amorphous Sc0.6Ga0.4O1.5 on InSb / ML-r2SCAN with hybrid band edges (remark: a learned potential made the glass; this method failed a lab check) / electron barrier: 2.6 eV
amorphous Si0.7Sc0.3O1.13N0.48 on 4H-SiC / ML-r2SCAN with hybrid band edges (remark: a learned potential made the glass; this method failed a lab check) / electron barrier: 1.8 eV
amorphous Al0.6In0.4O1.29N0.14/GaN heterojunction / ML-r2SCAN with hybrid band edges (remark: a learned potential made the glass; this method failed a lab check) / electron barrier: -0.1 eV
amorphous Nd0.6Sc0.4O1.29N0.14/GaN heterojunction / ML-r2SCAN with hybrid band edges (remark: a learned potential made the glass; this method failed a lab check; 4f levels left out) / electron barrier: 1.4 eV